Ag2Au3Pd3 in Pmmm
functional: ML-r2SCAN
imaginary part of the dielectric constant due to interband transitions at 1.25 eV: 20